| Crystal | Symmetry | Theory | Interband contribution to ε$_2$ at 5 eV |
|---|---|---|---|
| monoclinic GaHfY | Pm, no. 6 | ML-r²SCAN | 7.75 |
| La2V2Ge3 | Cmcm | ML-r²SCAN | 10.2 |
| tetragonal CuLa$_2$Sn$_3$ | P-4, no. 81 | ML-r²SCAN | 8.24 |
| SrY3Al9Pd2 | R32 | ML-r²SCAN | 7.12 |
| YZr2Al | P4mm | ML-r²SCAN | 6.56 |
| Y3Ni2Ga9 | Immm | ML-r²SCAN | 9.7 |
| cubic AuFe$_3$ | Pm-3n, no. 223 | ML-r²SCAN | 5.93 |
| monoclinic BaMg$_2$Y | P2$_1$/m, no. 11 | ML-r²SCAN | 3.07 |
| Fe3Mg4Ge4 | Immm | ML-r²SCAN | 9.9 |
| Sc4TiVRu2N6 | P2/m | ML-r²SCAN | 7.51 |
| KBa2Au4 | I-42d | ML-r²SCAN | 5.04 |
| tetragonal Ca$_2$CePt$_4$Sn$_3$ | I-42m, no. 121 | ML-r²SCAN | 7.14 |
| Ga3Cu4Ge2 | Cm | ML-r²SCAN | 6.22 |
| Y3Ru2Pd | P4/mmm | ML-r²SCAN | 9.1 |
| orthorhombic IrNb$_{14}$Ti | Cmmm, no. 65 | ML-r²SCAN | 17.9 |
| hexagonal C$_3$Cu$_{12}$Hf$_6$RhTi$_2$ | P6$_3$/mmc, no. 194 | ML-r²SCAN | 8.33 |
| orthorhombic IrMoTa$_2$ | Immm, no. 71 | ML-r²SCAN | 15.1 |
| Au4Zn2Ru | Pm-3 | ML-r²SCAN | 6.32 |
| tetragonal Al$_4$La$_5$Ni | P4/mmm, no. 123 | ML-r²SCAN | 5.49 |
| Pr5PBi4 | I4/m | ML-r2SCAN+rVV10 | 9.2 |
| hexagonal In$_6$LaSc$_2$ | P6/mmm, no. 191 | ML-r²SCAN | 6.99 |
| tetragonal Cs$_5$Hg$_{19}$ | I4/m, no. 87 | ML-r²SCAN | 2.81 |
| tetragonal BeHf$_6$Se$_2$ | P4/m, no. 83 | ML-r²SCAN | 8.9 |
| tetragonal B$_2$NiPd$_2$Pt$_2$Sc | P4mm, no. 99 | ML-r²SCAN | 8.37 |